Surrogate-model predictions

{"compound": "α-quartz silicon(IV) oxide", "system": "beryllium–germanium complex (BeSi–GeSi)", "method": "estimated HSE06", "Eb for n-type limit, EF = Ec (> 0 is attractive) [eV]": -0.44}
{"compound": "anatase titanium(IV) oxide", "space_group": "I41/amd", "system": "carbon–niobium complex (CO–NbTi)", "method": "estimated HSE06", "Eb for C_O^• + Nb_Ti^• -> (C_O-Nb_Ti)^•• (> 0 is attractive) [eV]": 0.04}
{"compound": "zinc-blende ZnSe", "space_group": "F-43m", "system": "As on Zn's site next to Sc on Zn's site", "method": "ML-HSE06", "Eb for As_Zn^× + Sc_Zn^• -> (As_Zn-Sc_Zn)^• (> 0 is attractive) [eV]": 0.2}
{"compound": "rhombohedral perovskite lanthanum aluminium oxide", "system": "germanium–hydrogen complex (Ge_La–H_i)", "method": "estimated HSE06", "Eb for Ge_La^• + H_i^• -> (Ge_La-H_i)^•• (> 0 is attractive) [eV]": 0.77}